Surrogate-model predictions

We ran ML-predicted HSE06 hybrid DFT on Al on Hf's site next to interstitial N in monoclinic HfO2 (space group P21/c) and found that its E<sub>b</sub> for Al<sub>Hf</sub> (q = -1) + N<sub>i</sub> (q = +2) -> (Al<sub>Hf</sub>–N<sub>i</sub>) (q = +1) (positive if bound) is 1.98 eV.
When a nearest-neighbor Li<sub>Ga</sub>–Co<sub>i</sub> pair in wurtzite GaN (space group #186) is calculated with ML-predicted HSE06 hybrid DFT, the E<sub>b</sub> for neutral pair from neutral constituents (positive if bound) is 5.93 eV.
We ran ML-HSE06 hybrid DFT on a nearest-neighbor I<sub>O</sub>–Zr<sub>Si</sub> pair in alpha-quartz SiO<sub>2</sub> and found that its E<sub>b</sub> for E<sub>F</sub> at the VBM (positive if bound) is 1.91 eV.
We ran ML-estimated HSE06 hybrid DFT on a nearest-neighbor Ca<sub>Al</sub>–Hf<sub>Al</sub> pair in alpha-Al<sub>2</sub>O<sub>3</sub> (space group #167) and found that its E<sub>b</sub> for neutral pair from neutral constituents (positive if bound) is 6.5 eV.